Surrogate-model predictions

h-BN, Y on B's site next to interstitial Li / ML-estimated HSE06 / complex binding energy with E_F at mid-gap 1.17 eV
zircon-type HfSiO4, La on the Hf sublattice as a nearest neighbour of the O vacancy / surrogate HSE06 / binding energy (positive if they attract) (La_Hf(0) + v_O(+2) → La_Hf–v_O(+2)) 0.8 eV
cassiterite (SnO2), Mg atom occupying a Sn site paired with substitutional Zn on the Sn sublattice / estimated HSE06 (remark: shallow levels aren't counted) / -3/-4 transition level relative to the CBM (downward) 0.22 eV
diamond cubic Si, Be_Si-O_i complex / ML-HSE06 / binding energy (positive if they attract) (between neutral defects) 0.7 eV